Machine-learning estimates, not calculations

formula & theory & remark & work per unit area to separate the interface into two free surfaces [J/m2] \\
\hline
tetragonal CdSnP$_{2}$(100) deposited on tetragonal Ba$_{3}$In$_{2}$O$_{6}$(001) & ML-estimated r2SCAN+rVV10 & - & 0.8 \\
face-centered cubic Ni(100) deposited on half-Heusler LiZnN(100) & ML-estimated r2SCAN+rVV10 & this method failed a lab check: work of separation & 1.9 \\
trigonal Ti$_{2}$O(01$\bar{1}$1) deposited on perovskite SrBiO$_{3}$(011) & ML-estimated r2SCAN+rVV10 & this method failed a lab check: work of separation & 4.1 \\
rhombohedral Bi(01$\bar{1}$2) deposited on monoclinic Pd$_{5}$B$_{2}$(201) & ML-estimated r2SCAN+rVV10 & - & 1.9 \\